Estimates, from a fitted model

For each compound: ML-estimated formation enthalpy [eV/atom]; ML-estimated atomic volume [Å³]; ML-estimated incompressibility [GPa]; ML-estimated melting point T_m [K]; ML-estimated Debye θ [K]
Au31Si12 is -0.04 16.5 130 924 163
NdFeWO6 is -2.59 12.5 140 1730 399
Sr5As3 is -1.19 32 40 1747 229
intermetallic CaPt is -0.86 21 90 1833 230
cesium niobium bismuth bromide CsNb₃Bi₂Br₂₂ is -0.96 34 11 620 119
BaCl₂(Li₂O)₂ is -2.38 15.5 46 1165 386
Eu2S3 is -2.18 22 80 1834 264
potassium chromium rhenium chloride K₄Cr₃Re₂Cl₂₁ is -1.45 26 18 718 181